Estimated by a model fitted to DFT

{"formula": "P63/mmc Nb2GaC(0001) on P63mc CuI(10-10)", "xc": "ML-r2SCAN+rVV10", "remark": "this method failed a lab check: work of separation", "ideal work of separation (W_sep) [J/m²]": 2.2}
{"formula": "tetragonal HfO2(100) covered by YAg(110)", "xc": "ML-r2SCAN+rVV10", "remark": "this method failed a lab check: work of separation", "ideal work of separation (W_sep) [J/m²]": 2.6}
{"formula": "TiNiSn(110) covered by CrB4(100)", "xc": "ML-r2SCAN+rVV10", "remark": "this method failed a lab check: work of separation", "ideal work of separation (W_sep) [J/m²]": 4.2}
{"formula": "Pnnm CaCl2(010) on I4/m Ba2CaWO6(101)", "xc": "ML-r2SCAN+rVV10", "ideal work of separation (W_sep) [J/m²]": 0.7}
{"formula": "cubic CuI(110) covered by BaGeF6(01-12)", "xc": "ML-r2SCAN+rVV10", "ideal work of separation (W_sep) [J/m²]": 0.2}
{"formula": "Fe4N(111) covered by HfGe2(010)", "xc": "ML-r2SCAN+rVV10", "ideal work of separation (W_sep) [J/m²]": 3.9}
{"formula": "WB(001) covered by Er(10-10)", "xc": "ML-r2SCAN+rVV10", "ideal work of separation (W_sep) [J/m²]": 3.8}
{"formula": "Co(0001) coating on C49-type HfSi2(101)", "xc": "ML-r2SCAN+rVV10", "remark": "this method has passed no lab check, and failed one on pairs that react", "separation work [J/m²]": 3.8}